- Zr9S2(001)/Cr3Si(111) junction: ML-r²SCAN+rVV10 Φ(film) − Φ(substrate) -0.61 eV
- Pt3Te4(0001)/Co2AlSi2(11-20) junction: ML-r²SCAN+rVV10 Φ(film) − Φ(substrate) -0.23 eV